Machine-learning estimates, not calculations

ML-predicted r2SCAN+rVV10 gives a ZrMo2(110)/Pd16S7(110) junction an ideal work of separation of 4.49 J/m^2. ML-predicted r2SCAN+rVV10 gives P4/nmm LiOH(001) on P-3m1 SrMg2N2(10-11) an ideal work of separation of 0.79 J/m^2. ML-predicted r2SCAN+rVV10 gives a Cu6Sn5(100)/Mg(10-11) junction an ideal work of separation of 1.72 J/m^2. ML-predicted r2SCAN+rVV10 gives a Sc3InN(111)/Ge(111) junction (remark: this method failed a lab check: work of separation) an ideal work of separation of 2.56 J/m^2. ML-predicted r2SCAN+rVV10 gives a Zr(0001)/AlGaN2(100) [wurtzite (11-20)] junction (remark: this method failed a lab check: work of separation) an ideal work of separation of 3.27 J/m^2. ML-predicted r2SCAN+rVV10 predicts that a ThGe(100)/LaRh2(100) junction has an ideal work of separation of 2.75 J/m^2. ML-predicted r2SCAN+rVV10 predicts that an AlGaAs2(100) [zincblende (110)]/CaNb2O4(100) junction has an ideal work of separation of 0.97 J/m^2. ML-predicted r2SCAN+rVV10 predicts that Os(0001) on KMgF3(110) (cubic perovskite structure) (remark: this method failed a lab check: a work of adhesion's change between two substrates) has an ideal work of separation of 0.56 J/m^2. ML-predicted r2SCAN+rVV10 gives P63/mmc Os(0001) on P-3m1 CaCd2Sb2(01-11) (remark: this method failed a lab check: work of separation) an ideal work of separation of 2.26 J/m^2. ML-predicted r2SCAN+rVV10 predicts that Re(0001) deposited on zircon-structured ZrSiO4(101) (remark: this method failed a lab check: a work of adhesion's change between two substrates) has an ideal work of separation of 1.26 J/m^2. ML-predicted r2SCAN+rVV10 predicts that a TaS3(10-2)/Li2PdO2(011) junction (remark: this method failed a lab check: work of separation) has an ideal work of separation of 0.29 J/m^2. ML-predicted r2SCAN+rVV10 gives I4/mcm CoSn2(101) on R-3m PtCoO2(01-12) an ideal work of separation of 1.79 J/m^2. ML-predicted r2SCAN+rVV10 predicts that a Te4O9(0001)/RuGa2(001) junction has an ideal work of separation of 1.3 J/m^2. ML-predicted r2SCAN+rVV10 gives a FePt(001)/NiSi(001) junction an ideal work of separation of 4.56 J/m^2. ML-predicted r2SCAN+rVV10 predicts that a hexagonal Co(0001)/BaTe3(101) junction (remark: this method failed a lab check: work of separation) has an ideal work of separation of 1.75 J/m^2. ML-predicted r2SCAN+rVV10 predicts that P4/mmm Ba2Nb5O9(001) on P-62m TaN(10-10) has an ideal work of separation of 2.57 J/m^2.